Estimates, from a fitted model

For each compound: ML-estimated band gap energy [electronvolts]; ML-estimated enthalpy of formation ΔH_f [eV/at.]; ML-estimated high-frequency dielectric constant; ML-estimated θ_D [K]
CuInS1.03Se0.97 is 1.23, -0.56, 7.5, 240
SiN is 3.77, -1.19, 4.5, 670
BPSe3.96S0.04 is 2.20, -0.20, 5.8, 170
Na2Se6Sn2Zn (P4/ncc, #130) is 2.02, -0.74, 5.5, 170
Cs2WO1.74Cl4.26 is 2.92, -1.91, 2.8, 120
MgCu0.076Ag0.874Sb is 0.48, -0.28, 19, 220
LiCeSe2 is 2.06, -1.98, 5.3, 240
In2Te2.55Se0.45 is 1.06, -0.46, 8.0, 160